These calculated values have been blurred a little, so none is exact.

For a system consisting of monolayer GaSe on Mo(111) (remark: this method failed a lab check: a barrier's change between two contacts, against spectra), the approximate r2SCAN+rVV10 with HSE06 band edges electron barrier is 0.98 eV.
If you need the electron barrier from the lower sheet into the upper for MoSeTe on WTeSe, approximate r2SCAN+rVV10 with HSE06 band edges gives about 0.13 eV.
Based on approximate r²SCAN, the upper bound on the migration barrier (in all three dimensions) for Fᵢ diffusion in bulk 2H-WSe₂ (P6₃/mmc, charge state -1) (remark: r2SCAN's barrier changed by -0.10 eV from the smaller supercell to the larger, so it may not be converged in the cell's size) is estimated at 3.54 eV.
For SnS on PdSe2 (remark: this method failed a lab check: barrier for holes), the hole barrier from the lower sheet into the upper expected from approximate r2SCAN+rVV10 with HSE06 band edges is -1.11 eV.
[approximate HSE] The binding energy (positive if they attract) (Fermi level at the conduction band's bottom) for the (Cl_Te–Na_Cd) defect complex in CdTe is 0.58 eV.
Here the unrelaxed work of separation for the interface between crystalline IrTa and a-Al₂O₃, interfacial oxygen 2 nm⁻² (remark: a learned potential made the glass) is given by approximate r²SCAN as 2.58 J/m².
Approximate PBE0 puts the transition level above valence band (+2/+1) for Ge on Zr's site next to Nb on Zr's site in monoclinic ZrO2 (P21/c) at 1.14 eV.
The hole barrier from the first layer into the second that approximate HSE06+SOC assigns to MgS0.1875Se0.75Te0.0625/Zn0.5Cd0.5Se on InP(001) is about -0.28 eV.
Approximate HSE puts the binding energy (positive if they attract) (C_O(+4) + S_O(0) → C_O–S_O(+4)) for the (C_O–S_O) defect complex in monoclinic HfO₂ (P2₁/c) (remark: C_O–S_O(+4) may not be converged; a level of C_O–S_O may be missing) at 1.3 eV.
This section concerns Sn substituting for Si in atomic layer 2 of the interface between amorphous Ti₀.₅₀Si₀.₅₀ and Si (site 4, coordinated by 3 Ti and 3 Si, sample 16), whose shift of the electron barrier in approximate r2SCAN (VASP, relaxed) is about -0.1 eV.
The approximate HSE data give the binding energy (positive if they attract) (between neutral defects) for the (Ca_Ga–Va_Ga) defect complex in GaN (remark: the host may rearrange around Ca_Ga–v_Ga(0); Ca_Ga–v_Ga can rearrange into a lower defect) as about 2.42 eV.
This section concerns a (202̄3) GB in Ru with interstitial C at site 1, S substituting for Ru at the expanded site and the Ru atom at the compressed site removed, whose segregation energy per defect in approximate r2SCAN (Ansatz, on a learned potential's structure, coarse mesh) is -1.88 eV.
Using approximate r²SCAN, we find that the shift of the band offsets (Al0.5Ga0.5As less GaAs) for Bi replacing As at the interface between Al₀.₅Ga₀.₅As and the GaAs(001) substrate (2D concentration of 1.56×10¹⁴ atoms per cm²) is 0.01 eV.
